Machine-learning estimates for real and hypothetical materials (not first-principles results).

Q: What does ML-r2SCAN on a learned potential's paths give for migration of the vanadium vacancy in vanadium aluminum carbide V2AlC (P63/mmc) (path: the easiest)?
A: The migration energy is 3.47 eV.

Task: estimate the ML-r2SCAN on a learned potential's paths result for palladium diffusing interstitially in yttrium palladium silicide YPd2Si (Pnma) (path: the easiest).
Answer: migration energy 0.32 eV

Task: estimate the ML-r2SCAN on a learned potential's paths result for migration of the selenium vacancy in NbPSe (Immm) (path: the easiest).
Answer: migration energy 1.38 eV

Q: What does ML-r2SCAN on a learned potential's paths give for gadolinium diffusing interstitially in Gd-Fe compound Gd2Fe17 (R-3m) (path: the easiest)?
A: The migration energy is 1.01 eV.

Task: estimate the ML-HSE06 on a learned potential's paths result for oxygen diffusing interstitially in magnesium vanadium oxide MgV3O7 (Pnma) (ion charge: -2, path: the easiest).
Answer: migration energy 0.83 eV

Task: estimate the ML-r2SCAN on a learned potential's paths result for migration of the selenium vacancy in Rb3HSe2O8 (C2/c) (ion charge: 2, path: the easiest).
Answer: migration energy 1.22 eV

Q: What does ML-r2SCAN on a learned potential's paths give for Fe migration by the interstitial mechanism in Fe2BeAl (I4mm) (path: the easiest)?
A: The migration energy is 0.45 eV.

Q: What does ML-r2SCAN on a learned potential's paths give for cobalt diffusing interstitially in titanium thallium cobalt oxide Ti6TlCoO11 (P21) (ion charge: 1, path: the easiest)?
A: The migration energy is 1.15 eV.

Q: What does ML-r2SCAN on a learned potential's paths give for migration of the scandium vacancy in scandium selenide ScSe (P63/mmc) (path: the easiest)?
A: The migration energy is 1.55 eV.

Task: estimate the ML-r2SCAN on a learned potential's paths result for migration of the scandium vacancy in ordered Sc0.25Al0.75N (Cm) (ion charge: 3, path: the easiest).
Answer: migration energy 1.36 eV

Task: estimate the ML-r2SCAN on a learned potential's paths result for migration of the barium vacancy in Ba2V6O21Te2 (C2/m) (ion charge: 2, path: the easiest).
Answer: migration energy 1.94 eV

Task: estimate the ML-HSE06 on a learned potential's paths result for zirconium diffusing interstitially in ordered Zr0.125Ti0.875O2 (C2/m) (ion charge: 2, path: the easiest).
Answer: migration energy 1.98 eV

Q: What does ML-HSE06 on a learned potential's paths give for migration of the copper vacancy in kesterite MnCu2GeS4 (ion charge: 1, path: the easiest)?
A: The migration energy is 0.88 eV.

Task: estimate the ML-r2SCAN on a learned potential's paths result for nickel diffusing interstitially in wurtzite NiO (ion charge: 2, path: the easiest).
Answer: migration energy 0.58 eV

Task: estimate the ML-r2SCAN on a learned potential's paths result for migration of the indium vacancy in Os-In compound Os4In13 (C2/m) (path: the easiest).
Answer: migration energy 0.83 eV

Q: What does ML-HSE06 on a learned potential's paths give for Sr migration by the vacancy mechanism in SrSe (F-43m) (charge: 2, path: the easiest)?
A: The migration energy is 0.63 eV.

Q: What does ML-r2SCAN+rVV10 on a learned potential's paths give for chlorine diffusing interstitially in Hg3As4O12Cl2 (P-4m2) (ion charge: 1, path: the easiest)?
A: The migration energy is 0.61 eV.

Task: estimate the ML-r2SCAN on a learned potential's paths result for migration of the sulfur vacancy in copper cobalt titanium sulfide CuCoTiS4 (Imma) (path: the easiest).
Answer: migration energy 1.06 eV

Task: estimate the ML-HSE06 on a learned potential's paths result for lithium diffusing interstitially in Li8SbNb7O24 (R3) (ion charge: 1, path: the easiest).
Answer: migration energy 0.85 eV

Task: estimate the ML-r2SCAN on a learned potential's paths result for migration of the gallium vacancy in Ga3O7P (R3m) (ion charge: 3, path: the easiest).
Answer: migration energy 0.81 eV

Q: What does ML-r2SCAN on a learned potential's paths give for oxygen diffusing interstitially in sodium strontium rhodium oxide NaSr3RhO6 (R-3c) (path: the easiest)?
A: The migration energy is 0.94 eV.

Q: What does ML-r2SCAN on a learned potential's paths give for rubidium diffusing interstitially in rubidium sodium selenide Rb2Na2Se (R-3m) (path: the easiest)?
A: The migration energy is 0.21 eV.

Task: estimate the ML-r2SCAN+rVV10 on a learned potential's paths result for migration of the aluminum vacancy in ordered Al0.75Ga0.25Sb (P-43m) (ion charge: 3, path: the easiest).
Answer: migration energy 1.66 eV

Q: What does ML-r2SCAN on a learned potential's paths give for bromine diffusing interstitially in C17H15BrO2 (C2/m) (ion charge: 2, path: the easiest)?
A: The migration energy is 0.65 eV.

Q: What does ML-r2SCAN+rVV10 on a learned potential's paths give for Bi migration by the vacancy mechanism in Rb2ZrBi2 (Ibam) (charge: -3, path: the easiest)?
A: The migration energy is 0.91 eV.

Task: estimate the ML-r2SCAN+rVV10 on a learned potential's paths result for migration of the yttrium vacancy in Y-Zr-Sn compound YZr2Sn (Cmcm) (path: the easiest).
Answer: migration energy 1.24 eV

Task: estimate the ML-r2SCAN on a learned potential's paths result for neodymium diffusing interstitially in neodymium yttrium oxide Nd3YO6 (Ia-3) (ion charge: 3, path: the easiest).
Answer: migration energy 1.16 eV

Q: What does ML-r2SCAN on a learned potential's paths give for oxygen diffusing interstitially in H-Ta3LiO8 (Pmma) (ion charge: -2, path: the easiest)?
A: The migration energy is 0.92 eV.

Task: estimate the ML-r2SCAN on a learned potential's paths result for migration of the selenium vacancy in Sc8GeP3Se4 (C2) (path: the easiest).
Answer: migration energy 2.63 eV

Q: What does ML-r2SCAN+rVV10 on a learned potential's paths give for migration of the tellurium vacancy in mercury telluride HgTe2 (P-3m1) (path: the easiest)?
A: The migration energy is 0.63 eV.

Q: What does ML-r2SCAN on a learned potential's paths give for Mn migration by the vacancy mechanism in Mn2B (I4/mcm) (path: the easiest)?
A: The migration energy is 1.72 eV.

Q: What does ML-HSE06 on a learned potential's paths give for migration of the zinc vacancy in ordered Cd0.75Zn0.25P2 (P21) (ion charge: 2, path: the easiest)?
A: The migration energy is 1.44 eV.